Neural-network predictions for possibly hypothetical materials (not first-principles results):

[ML-DFT (r2SCAN)] Rb2CrSe3 (space group C2/c), temperature: 300: average LTC at 300 K excluding isotope scattering, from r2SCAN Boltzmann transport calculations = 0.53 W m⁻¹ K⁻¹
[ML-DFT (r2SCAN)] MgAlInHg2Te6 (space group #14): average LTC at 300 K excluding isotope scattering, from r2SCAN Boltzmann transport calculations = 0.54 W m⁻¹ K⁻¹
[ML-DFT (r2SCAN)] B2AsN (space group #115), temperature: 300: average LTC at 300 K excluding isotope scattering, from r2SCAN Boltzmann transport calculations = 252 W m⁻¹ K⁻¹
[ML-r²SCAN+rVV10] Ba2GeFe4S10 (space group P42/mbc), at 300 K: monoisotopic lattice thermal conductivity = 1.49 W m⁻¹ K⁻¹
[ML-r²SCAN+rVV10] Ag2In2Te3O (space group C2), at 300 K: monoisotopic lattice thermal conductivity = 0.71 W m⁻¹ K⁻¹
[ML-DFT (r2SCAN)] Ba2WO2N2 (space group #12), temp. 300 K: monoisotopic lattice thermal conductivity = 3.19 W m⁻¹ K⁻¹
[ML-DFT (r2SCAN)] Ge3IrRh4O12 (space group #162), temp. 300 K: monoisotopic lattice thermal conductivity = 30.9 W m⁻¹ K⁻¹
[ML-DFT (r2SCAN)] NaSrTiNbP2O11 (space group #1), temp. 300 K: monoisotopic lattice thermal conductivity = 1.61 W m⁻¹ K⁻¹